Surrogate-model predictions

When Cmcm CrB(021) on I4/mcm Ta2Ni(110) is calculated with surrogate r2SCAN+rVV10, the work of interfacial separation is 7.14 J/m2.
We ran surrogate r2SCAN+rVV10 on P63/mmc BaAgSb(0001) on P3221 SiO2(10-10) and found that its work of interfacial separation is 1.24 J/m2.
We ran surrogate r2SCAN+rVV10 on P63/mcm Zr5Al3C(10-10) on Amm2 KNbO3(100) (remark: this method failed a lab check: work of separation) and found that its work of interfacial separation is 0.66 J/m2.
When the SrCaGe(001) (Pnma)/TlF(100) (Pbcm) interface is calculated with surrogate r2SCAN+rVV10, the work of interfacial separation is 0.5 J/m2.
When the HfS3(001) (P21/m)/Na3As(10-10) (P63/mmc) interface is calculated with surrogate r2SCAN+rVV10, the work of interfacial separation is 0.38 J/m2.
When the VB2(10-12) (P6/mmm)/Ni3S2(21-31) (R32) interface is calculated with surrogate r2SCAN+rVV10, the work of interfacial separation is 2.45 J/m2.
We ran surrogate r2SCAN+rVV10 on the Nb3Te4(10-10) (P63/m)/Ca2Nb2O7(110) (Fd-3m) interface (remark: this method failed a lab check: work of separation) and found that its work of interfacial separation is 1.27 J/m2.
When the W(110) (Im-3m)/ZrSi2(001) (Cmcm) interface is calculated with surrogate r2SCAN+rVV10, the work of interfacial separation is 4.24 J/m2.
When P-62m Pd2Ge(10-10) on R-3m Bi(01-12) is calculated with surrogate r2SCAN+rVV10, the work of interfacial separation is 1.69 J/m2.
When the AlTi4N3(0001) (P63/mmc)/PdSb2(111) (Pa-3) interface is calculated with surrogate r2SCAN+rVV10, the work of interfacial separation is 3.4 J/m2.
We ran surrogate r2SCAN+rVV10 on P4/nmm LaSF(001) on F-43m GaAs(100) and found that its work of interfacial separation is 0.94 J/m2.
We ran surrogate r2SCAN+rVV10 on I4/mmm TiAl3(112) on P21/c Bi2O3(010) (remark: this method failed a lab check: work of separation) and found that its work of interfacial separation is 1.26 J/m2.
When R3m NiS(11-20) on P4/nmm PrOI(001) is calculated with surrogate r2SCAN+rVV10 (remark: this method failed a lab check: work of separation), the work of interfacial separation is 0.3 J/m2.
When the RbF(100) (Fm-3m)/SnO(001) (P4/nmm) interface is calculated with surrogate r2SCAN+rVV10, the work of interfacial separation is 0.17 J/m2.
We ran surrogate r2SCAN+rVV10 on a Ce(111) coating on Sr-terminated cubic perovskite-type SrVO3(001) (remark: this method has passed no lab check, and failed one on pairs that react) and found that its work of separation (WoS) is 1.53 J/m2.
When the PtIn2(111) (Fm-3m)/Sb2Se3(100) (Pnma) interface is calculated with surrogate r2SCAN+rVV10 (remark: this method failed a lab check: work of separation), the work of interfacial separation is 0.5 J/m2.